Machine-learning estimates for real and hypothetical materials:

| Compound | Space group | Case | Theory | Ead of O using r²SCAN [eV] |
|---|---|---|---|---|
| Mo5B6 | Cmmm | (131) surface | ML-DFT (r2SCAN) | -1.05 |